# Values estimated by a neural network for possibly hypothetical materials (not calculations)

1. NaCs3Sb2S6 [Cmc21], at T = 300 K: ML-r²SCAN+rVV10 phonon thermal conductivity of the isotopically pure crystal 0.41 W m-1 K-1
2. stannite-type ZnAg2GeS4: ML-r²SCAN+rVV10 average lattice thermal conductivity κ_L at 300 K without isotope scattering (Boltzmann transport equation, r2SCAN) 1.11 W m-1 K-1
3. Tc2CsTlO8 [C2/m]: ML-r²SCAN electron effective mass 3.4 m0
4. Ga2O3(0001) (corundum type)/Ca(001) interface: ML-r²SCAN+rVV10 with HSE06 band edges barrier height Φ_Bn 0.05 eV
5. amorphous Ge45Se23Te32: ML-r²SCAN+rVV10 (remark: a learned potential made the glass) gravimetric density 5.18 g/cm^3
6. AsF3 [R3m], (11-26) facet: ML-r²SCAN+rVV10 surface energy γ 0.17 J/m²
7. AuHf [Pmma], (001) facet: an ML model of the study of adsorption in HSE06+D4 (starting from r²SCAN's structures) energy change on oxygen adsorption using the HSE06 hybrid functional with Grimme's D4 dispersion -2.06 eV
8. AcCaSi2 [Amm2], (101) facet: ML-r²SCAN surface energy γ 0.84 J/m²
9. GaZnIrTi [F-43m], (110) facet: ML-r²SCAN ionisation energy 4.45 eV
10. Heusler TiCo2Ge, (100) facet: ML-r²SCAN work function 3.98 eV
11. Te(10-10) (P3121)/PrAlO3(11-20) (R-3c) stack: ML-r²SCAN+rVV10 (remark: this method failed a lab check) work of separation per unit area 0.40 J/m²
12. ZrO2 covered by crystalline V3TaN4, with 7 interfacial O atoms per nm²: ML-r²SCAN (remark: a learned potential made the glass) unrelaxed work of adhesion 3.82 J/m²
13. Ge19Ga6Te75 glass: ML-HSE06 (remark: a learned potential made the glass) estimated band gap excluding tail states 1.25 eV
14. Ru2Ti8Si [C2/m]: ML-r²SCAN estimated bandgap 0.00 eV
15. Ge11Ir6Au [R-3c]: ML-HSE06 estimated bandgap 0.00 eV
16. NiSr3O4 [R-3], neutral v_{Sr}, Sr-rich growth conditions: ML-r²SCAN+U defect formation enthalpy ΔH_f 7.27 eV
17. Cr [Im-3m], dilute As solute: ML-r²SCAN enthalpy of solution from the pure element 0.46 eV
18. InAgTe2 [R-3m], (01-12) facet: an ML model of the study of adsorption in HSE06+D4 (starting from r²SCAN+rVV10's structures) energy change on oxygen adsorption using the HSE06 hybrid functional with Grimme's D4 dispersion 1.78 eV
19. Mn3Fe5Bi2F25 [C2/c]: ML-r²SCAN+U electron effective mass 15.2 m0
20. F-43m CuI(110) on P3221 SiO2(10-11), fit 2: ML-r²SCAN+rVV10 with HSE06 band edges valence band discontinuity ΔE_v (positive if higher in CuI) 3.63 eV
21. ZnCdGe2As4 [I-4], v_{Zn}: ML-DD-RSH-CAM (remark: further charges may be stable) (+1/0) thermodynamic transition level above the valence band edge 0.13 eV
22. RhPt2Ge [P4/mmm], (111) facet: ML-r²SCAN work function 5.12 eV
23. MgAl2O4(111) (Fd-3m)/ScPO4(100) (I41/amd): ML-r²SCAN+rVV10 with HSE06 band edges valence band discontinuity ΔE_v (positive if higher in MgAl2O4) 1.51 eV
24. GaAsSb (Sb content 62.5%)/SiGe (Ge content 90.625%) heterostructure, (001) orientation, at the in-plane lattice constant of Si0.75Ge0.25: ML-HSE06+SOC (remark: this method failed a lab check) conduction band discontinuity ΔE_c (positive if higher in Si0.09375Ge0.90625) -0.04 eV